Rough figures, taken from calculations and perturbed at random.

The value we adopt for the approximate r2SCAN+rVV10 with HSE06 band edges conduction band lineup (Mo0.5W0.5Te2 measured from BiTeI) of a vertical Mo0.5W0.5Te2/BiTeI heterostructure of monolayers (remark: unreliable, as it has next to no gap) is 1.4 eV.
The approximate r2SCAN+rVV10 with HSE06 band edges number for the conduction band lineup (WTeS measured from PdS2) of a vertical WTeS/PdS2 heterostructure of monolayers is about -0.43 eV.
The conduction band lineup (MoO3 measured from MoSi2N4) for a vertical MoO3/MoSi2N4 heterostructure of monolayers (remark: unreliable, as it has next to no gap), according to approximate r2SCAN+rVV10 with HSE06 band edges, is -1.22 eV.
The short answer is that the approximate r2SCAN+rVV10 with HSE06 band edges conduction band lineup (In2Se3-tet measured from GaS) for a vertical In2Se3-tet/GaS heterostructure of monolayers is about -0.4 eV.
Entry for a vertical In2Se3-oct/GeSe heterostructure of monolayers (remark: unreliable, as it has next to no gap): approximate r2SCAN+rVV10 with HSE06 band edges conduction band lineup (In2Se3-oct measured from GeSe) = about -1.86 eV.
Q: What is the approximate r2SCAN+rVV10 with HSE06 band edges conduction band lineup (BiTeCl measured from phosphorene) for a vertical BiTeCl/phosphorene heterostructure of monolayers (remark: unreliable, as it has next to no gap)? A: -2.1 eV.
In the case of GeH on HfS2 (remark: unreliable, as it has next to no gap), the conduction band lineup (GeH measured from HfS2) from approximate r2SCAN+rVV10 with HSE06 band edges is about 1.59 eV.
